Machine-learning estimates (not calculations).

Within ML-DFT-r2SCAN, the (10-14) surface of SrSe [R3m] is found to have a surface energy of 0.50 J/m².

Within ML-DFT-r2SCAN, the (11-1) face of AgLi2GaSCl3 [P-1] is found to have a surface energy of 0.21 J/m².

The (411) face of Ir2ZrGa [I4/mmm] was studied in ML-DFT-r2SCAN, where its surface energy equals 2.11 J/m².

Within ML-DFT-r2SCAN, the (107) face of Sb2Cu6Te5 [I4/mmm] is found to have a surface energy of 0.24 J/m².

Within ML-DFT (LDA), the (103) face of La3AuZn2 [P4/mmm] is found to have a surface energy of 0.99 J/m².

Within ML-r2SCAN+rVV10, the (201) face of PdIr3Se8 [P-42_1m] is found to have a surface energy of 0.93 J/m².

The (0001) face of BiV2S4 [P-3m1] was studied in ML-DFT-r2SCAN, where its surface energy equals 0.08 J/m².

The (11-22) face of ScRuIrGa [P3] was studied in ML-DFT-r2SCAN, where its surface energy equals 2.00 J/m².